Estimated by a model fitted to DFT

P42/nmc Nb4O5(100) on P63/mmc Co(0001) by estimated r2SCAN+rVV10 → work of separation 3.28 J m-2